ML-r2SCAN with HSE06's shift gives amorphous Zr–Al–O–N (32.6 at.% Zr, 2.8 at.% Al, 54.9 at.% O and 9.7 at.% N) (remark: a learned potential made the glass; this method failed a lab check) an estimated optical band gap E_g from the Tauc plot of 3.83 eV. ML-r2SCAN with HSE06's shift gives amorphous MgAgAsSe (atomic ratio Mg:Ag:As:Se = 8:4:22:66) (remark: a learned potential made the glass; this method failed a lab check) an estimated optical band gap E_g from the Tauc plot of 1.46 eV. ML-r2SCAN with HSE06's shift gives amorphous Si–W–Mg–O–N (27.9 at.% Si, 6.8 at.% W, 1.1 at.% Mg, 38.6 at.% O and 25.7 at.% N) (remark: a learned potential made the glass; this method failed a lab check) an estimated optical band gap E_g from the Tauc plot of 3.71 eV. ML-r2SCAN with HSE06's shift predicts that amorphous Nb–Hf–O–N (31.78 at.% Nb, 0.65 at.% Hf, 41.22 at.% O and 26.35 at.% N) (remark: a learned potential made the glass; this method failed a lab check) has an estimated optical band gap E_g from the Tauc plot of 3.00 eV. ML-r2SCAN with HSE06's shift gives amorphous Al–B–O (29.6 at.% Al, 10.4 at.% B and 60 at.% O) (remark: a learned potential made the glass; this method failed a lab check) an estimated optical band gap E_g from the Tauc plot of 6.09 eV. ML-r2SCAN with HSE06's shift gives amorphous Hf71Nb16Ga13 oxide (remark: a learned potential made the glass; this method failed a lab check) an estimated optical band gap E_g from the Tauc plot of 4.43 eV. ML-r2SCAN with HSE06's shift gives amorphous Si–Al–O–N (24.1 at.% Si, 16.1 at.% Al, 34.7 at.% O and 25.1 at.% N) (remark: a learned potential made the glass; this method failed a lab check) an estimated optical band gap E_g from the Tauc plot of 5.26 eV. ML-r2SCAN with HSE06's shift predicts that amorphous Si57Al30La13 oxynitride with 50% N (remark: a learned potential made the glass; this method failed a lab check) has an estimated optical band gap E_g from the Tauc plot of 4.83 eV. ML-r2SCAN with HSE06's shift predicts that amorphous Sr–Zr–O (20.5 at.% Sr, 19.7 at.% Zr and 59.8 at.% O) (remark: a learned potential made the glass; this method failed a lab check) has an estimated optical band gap E_g from the Tauc plot of 5.19 eV. ML-r2SCAN with HSE06's shift predicts that amorphous Cu83B17 oxide (remark: a learned potential made the glass; this method failed a lab check) has an estimated optical band gap E_g from the Tauc plot of 3.36 eV. ML-r2SCAN with HSE06's shift predicts that amorphous Ge–Al–O (27.6 at.% Ge, 6.9 at.% Al and 65.5 at.% O) (remark: a learned potential made the glass; this method failed a lab check) has an estimated optical band gap E_g from the Tauc plot of 4.65 eV. ML-r2SCAN with HSE06's shift gives amorphous Ga79Sn12W5In4 oxide (remark: a learned potential made the glass; this method failed a lab check) an estimated optical band gap E_g from the Tauc plot of 3.42 eV.